Compound  Symmetry  Case  Functional  Remark  Result
Si3N4  Fd-3m, No. 227  -  ML-r2SCAN meta-GGA  -  ε_inf 4.95
a-As0.29Te0.68Se0.03  -  -  ML-r2SCAN+D3  a learned potential made the glass  estimated E_gap (excl. tail states) 0.95 eV
HgMoO4  C2/c  -  ML-r2SCAN+U  -  G 27.4 GPa
amorphous tantalum boron oxynitride (B/(Ta+B) = 0.04, N/(N+O) = 0.12)  -  -  ML-r2SCAN+rVV10  a learned potential made the glass  volumetric mass density 7.75 g/cm³
YCo2ScO6  P31m  -  ML-r2SCAN meta-GGA  -  compression modulus 199 GPa
Ag8MnGa7O16  C2/m, No. 12  -  ML-r2SCAN meta-GGA  -  G 46.3 GPa
body-centered cubic Ta  -  Ti at infinite dilution  ML-r2SCAN meta-GGA  -  solution energy E_sol (elemental solute reference) 0.30 eV
Co2MnO4  P4122  -  ML-r2SCAN+U  -  G 65 GPa
Sr3(BiO3)P  P63/mmc, No. 194  Si at the P position (SiP)  ML-r2SCAN with HSE06 band edges  further charges may be stable  (0/−1) defect level above the top of the valence band 1.05 eV
Sc3HgIr2Rh2  C2/c, No. 15  -  ML-r2SCAN meta-GGA  -  Drude plasma frequency 3.67 eV
Ni6GaAl  P4/mmm  (106) surface  ML-RPBE  -  ΔE_O (RPBE) -0.02 eV
amorphous tellurium lanthanum aluminum oxynitride (La/(Te+La+Al) = 0.25, Al/(Te+La+Al) = 0.13, N/(N+O) = 0.39)  -  -  ML-HSE06 hybrid DFT  a learned potential made the glass  estimated gap with tail states 2.90 eV